Estimates from a network trained on simulations for materials that may not exist.

Crystal & Symmetry & System & Functional & Remark & Result \\
\hline
molybdenum (110) deposited on B-ended molybdenum diboride (0001) (rhombohedral molybdenum diboride structure) & - & - & ML-r2SCAN+rVV10 & this method failed a lab check & separation work 5.35 J/m2 \\
a-(ZnO)$_{0.63}$(In$_{2}$O$_{3}$)$_{0.105}$(HfO$_{2}$)$_{0.133}$(SiO$_{2}$)$_{0.133}$ & - & - & ML-DFT-r2SCAN & a learned potential made the glass & low-frequency dielectric constant 13.4 \\
In$_{0.3125}$Ga$_{0.6875}$P–In$_{0.3125}$Al$_{0.6875}$As$_{0.125}$P$_{0.875}$ heterointerface, coherently strained to (001)-oriented GaAs & - & - & ML-HSE06 + SOC & this method failed a lab check & valence band lineup (In$_{0.3125}$Ga$_{0.6875}$P measured from In$_{0.3125}$Al$_{0.6875}$As$_{0.125}$P$_{0.875}$) 0.32 eV \\
tetragonal Ti$_{10}$Se$_{3}$Ge$_{3}$ & P4/nmm & - & ML-DFT-PBEsol & - & electrical resistivity at 300 K 70 uOhm cm \\
trigonal Sc$_{2}$NH$_{2}$ & P-3m1 & neutral missing N atom (v$_{N}$), N-rich conditions & ML-DFT-r2SCAN & - & formation energy E$_{f}$ 4.25 eV \\
LaScGa & P4/nmm & - & ML-DFT-r2SCAN & - & predicted VBM–CBM gap 0.00 eV \\
KMnZnF7 & Pmna & - & ML-PBE0 & - & static dielectric constant κ 7.0 \\
tetragonal Pb$_{2}$ZrTiO$_{6}$ (PZT 50/50) & P4mm & N atom occupying an O lattice site (N$_{O}$), under the most favorable growth conditions for the defect & ML-r2SCAN with HSE06 band edges & further charges may be stable & formation energy (E$_{F}$ = E$_{g}$/2) 2.56 eV \\